Within ML-r²SCAN, YRh$_8$P$_2$ [No. 139] is found to have an elastic stiffness constant C$_{13}$ of 166 GPa.

CdZnAsI [No. 33] was studied in ML-r²SCAN, where its elastic stiffness constant C$_{13}$ equals 21 GPa.

Within ML-r²SCAN, Y5TaIn6 [P63mc] is found to have an elastic stiffness constant C$_{13}$ of 39 GPa.

MgGe$_2$Bi$_2$ [No. 1] was studied in ML-r2SCAN+rVV10, where its elastic stiffness constant C$_{13}$ equals 22 GPa.

CeVB$_4$ [No. 55] was studied in ML-r²SCAN, where its elastic stiffness constant C$_{13}$ equals 91 GPa.

Within ML-r²SCAN, Fr$_{32}$Al$_{33}$Sb$_{11}$Br$_4$ [No. 167] is found to have an elastic stiffness constant C$_{13}$ of 10 GPa.

LuSc$_{27}$Ni$_4$Rh$_2$ [No. 2] was studied in ML-r²SCAN, where its elastic stiffness constant C$_{13}$ equals 46 GPa.

Ge5As10Se4 [R-3m] was studied in ML-r2SCAN+rVV10, where its elastic stiffness constant C$_{13}$ equals 15 GPa.

Within ML-r²SCAN, HfMnAs$_2$ [No. 164] is found to have an elastic stiffness constant C$_{13}$ of 64 GPa.

Within ML-r2SCAN+rVV10, Bi$_5$As$_6$P$_9$S$_{30}$ [No. 82] is found to have an elastic stiffness constant C$_{13}$ of 13 GPa.

Within ML-r²SCAN, BaPdCuGe [No. 149] is found to have an elastic stiffness constant C$_{13}$ of 35 GPa.

Within ML-r²SCAN, YCo(CO)$_6$ [No. 194] is found to have an elastic stiffness constant C$_{13}$ of 48 GPa.